Rough figures, taken from calculations and perturbed at random.

System: silicon substituted for aluminum or indium at the interface between In₀.₅Al₀.₅As and the InP(001) substrate (incorporated dose: 1.43x10^14 at/cm2); functional: approximate r2SCAN meta-GGA; segregation energy (from the interior of In0.5Al0.5As): -0.26 eV.
Approximate r2SCAN meta-GGA segregation energy (from the interior of Si) for GaP on Si(001) with Bi incorporated on Si sites at the interface (incorporated dose: 0.84x10^14 at/cm2): -0.04 eV.
The segregation energy (from the interior of In0.25Ga0.75N) for Se in place of N at the interface of In0.25Ga0.75N on GaN(0001) (0.95×10¹⁴ per cm²), according to approximate r2SCAN meta-GGA, is about -0.22 eV.
According to approximate r2SCAN meta-GGA, the segregation energy (from the interior of Si) for substitutional Mg on Ge or Si sites at the Si/Si₀.₇₅Ge₀.₂₅(001) heterointerface (incorporated dose: 1.66x10^14 at/cm2) (remark: the alloy is an ordered stand-in) equals about -0.31 eV.
In this work, the segregation energy (from the interior of Si) for N substituting for Ge or Si at the Ge/Si(110) heterointerface (incorporated dose: 1.59x10^14 at/cm2) (remark: another sort of site lies lower) at the approximate r2SCAN meta-GGA level is -0.19 eV.
Our approximate r2SCAN meta-GGA estimate of the segregation energy (from the interior of In0.25Ga0.75N) for Se replacing N at the interface between In₀.₂₅Ga₀.₇₅N and the GaN(0001) substrate (incorporated dose: 2.85x10^14 at/cm2) is about -0.2 eV.
If approximate r2SCAN meta-GGA is used for germanium substituted for aluminum or gallium at the interface between Al₀.₅Ga₀.₅As and the GaAs(001) substrate (incorporated dose: 1.56x10^14 at/cm2), the resulting segregation energy (from the interior of Al0.5Ga0.5As) is about 0.01 eV.
When magnesium substituted for gallium or indium at the interface between In₀.₂₅Ga₀.₇₅As and the GaAs(001) substrate (incorporated dose: 0.78x10^14 at/cm2) is treated with approximate r2SCAN meta-GGA, the segregation energy (from the interior of GaAs) is about -0.18 eV.
